Compound, Space group, Method, Predicted bandgap [eV]
TaBaNaSe4, P21/m, ML-r²SCAN+rVV10, 2.19